Machine-learning estimates, not calculations

| Crystal | Functional | Remark | W_sep [J m⁻²] |
|---|---|---|---|
| Fe3Si(110) [Fm-3m]/MoN(10-11) [P6_3mc] | ML-estimated r²SCAN+rVV10 | - | 3.61 |
| V2AlC(0001) [P6_3/mmc]/Bi2Te3(0001) [R-3m] | ML-estimated r²SCAN+rVV10 | this method failed a lab check: work of separation | 2.59 |
| P4/mmm FePt(001) on Fm-3m Ca(110) | ML-estimated r²SCAN+rVV10 | - | 2.98 |
| Pt2Si(100) [I4/mmm]/ThRh3(100) [Pm-3m] | ML-estimated r²SCAN+rVV10 | - | 3.95 |